Estimated by a model fitted to DFT

Migration of the Ca_C–V_C pair in 3C-SiC (charge state +2) was studied in estimated HSE06, where its migration barrier equals 5.18 eV.
Within estimated HSE06, Br on O's site next to Nb on Hf's site in monoclinic HfO2 [P21/c] (remark: shallow levels aren't counted) is found to have a (2+/1+) CTL above the VBM of 3.34 eV.
Within surrogate HSE06, Ge on Al's site next to interstitial Co in alpha-Al2O3 [R-3c] (remark: shallow levels aren't counted) is found to have a (1-/2-) CTL above the VBM of 7.06 eV.
Palladium at a substitutional site neighboring fluorine at a substitutional site in diamond (C) was studied in surrogate HSE06 (remark: shallow levels aren't counted), where its (0/1-) CTL above the VBM equals 2.83 eV.
An interstitial sodium atom neighboring yttrium on the silicon site in α-quartz SiO2 [No. 154] was studied in surrogate HSE06, where its binding energy of the complex (positive = bound) for (Y_Si-Na_i)[0] from Y_Si[1-] + Na_i[1+] equals 1.41 eV.
Within ML-predicted HSE06, interstitial Li next to interstitial Li in α-quartz GeO2 [P3121] is found to have a binding energy of the complex (positive = bound) for neutral defects of 2.66 eV.
Within estimated HSE06, interstitial Ga next to interstitial Li in wurtzite GaN [P63mc] (remark: shallow levels aren't counted) is found to have a (2+/0) CTL above the VBM of 2.95 eV.